| Compound | Symmetry | Functional | Shear modulus [GPa] |
|---|---|---|---|
| monoclinic AlAu6Nb6Os | C2/m, #12 | ML-r2SCAN | 54 |